Estimates, from a fitted model

For each compound: ML-estimated enthalpy of formation [eV per atom]; ML-estimated rigidity modulus [GPa]; ML-estimated highest optical mode frequency [cm⁻¹]; ML-estimated volume per atom [Å³]
MnNaO$_4$, -1.36 11.9 932 14.11
Mn0.25Fe0.75Al2O4, -2.97 87 806 9.76
P$_3$Y$_5$, -1.45 42.0 311 24.0
TiZr$_2$ (P6$_3$/mmc, #194), -0.04 35.1 189 21.4
Hf$_6$Pb$_5$, -0.31 45.2 175 22.9
CaLa6Ge5, -0.90 31.8 188 29.0
Y$_{0.94}$Tb$_{0.06}$H$_{1.9}$, -0.78 55 1147 12.06
LiTe$_2$Tl, -0.52 9.1 314 30.5